Please note that all values here are machine-learned estimates of the indicated method's results, not actual calculations or measurements. Some random noise has been added.

In estimated r2SCAN+rVV10, the work of separation after relaxation associated with the interface between Fe(110) and NiGe(011) (MnP structure) containing B at an areal density of 6.5 nm^-2 (remark: this method has passed no lab check, and failed one on pairs that react) is 3.2 J/m².
In estimated HSE06, the neutral-state binding energy associated with one Li atom in place of a host Ge atom with an extra Mo atom between lattice sites as its nearest neighbour in germanium is 2.2 eV.
The value we adopt for the estimated r2SCAN interface segregation energy of one Ga atom in place of a host Si atom at the junction of Cr3Si and Si(001) (remark: an idealized interface) is -1.0 eV.
Estimated r2SCAN+rVV10 predicts the relaxed separation work for Be(0001) in contact with B-ended TaB2(0001) (aluminium diboride structure) across an interface containing 5.2e14 B atoms per square centimetre (remark: this method has passed no lab check, and failed one on pairs that react) to be 1.80 J/m2.
The work of adhesion (energy per area to part the interface into relaxed surfaces, leaving the impurity where the energy is lower) that estimated r2SCAN assigns to the interface between Co(0001) and TiO2(101) (rutile structure) containing a sheet density of 2.7e14 C atoms per cm² (remark: not checked against measurements) is 1.1 J/m2.
Here the binding energy for a complex of a single vanadium interstitial and a single Nb atom replacing Cd at nearest-neighbour separation in zinc-blende CdTe (remark: all defects neutral) is given by estimated HSE06 as about 2.14 eV.
